Machine-learning estimates for known or invented materials.

formula & symmetry & functional & shear modulus of elasticity [GPa] \\
\hline
Cd$_4$Te$_3$S & R3m, No. 160 & ML-r2SCAN+rVV10 & 13 \\
magnesium cadmium telluride Mg$_4$CdTe$_5$ & R3m, No. 160 & ML-r2SCAN+rVV10 & 13 \\
potassium iron hafnium oxide KFeHf$_4$O$_{10}$ & P2$_1$2$_1$2, No. 18 & ML-r2SCAN+U & 58 \\
Th$_3$U$_5$Ir$_2$OsPt$_{36}$ & C2, No. 5 & ML-DFT-r2SCAN & 66 \\
lead iridium oxide Pb$_6$IrO$_{12}$ & Pmm2, No. 25 & ML-DFT-r2SCAN & 40 \\
lanthanum nickel bismuth selenide LaNi$_3$Bi$_4$Se$_4$ & P31m, No. 157 & ML-r2SCAN+rVV10 & 19 \\
barium rhodium boride Ba$_3$RhB$_4$ & C2/m, No. 12 & ML-DFT-r2SCAN & 14 \\
intermetallic Ca$_2$ZrRh$_3$Al$_3$ & Amm2, No. 38 & ML-DFT-r2SCAN & 36 \\
Pa2V4O15 & P4/n & ML-DFT-r2SCAN & 31 \\
Ni$_3$Fe$_2$GeO$_8$ & C2, No. 5 & ML-r2SCAN+U & 80 \\
In$_2$Si$_6$Pd$_2$C & P-1, No. 2 & ML-DFT-r2SCAN & 45 \\
Hf$_3$NH$_4$ & R-3m, No. 166 & ML-DFT-r2SCAN & 64 \\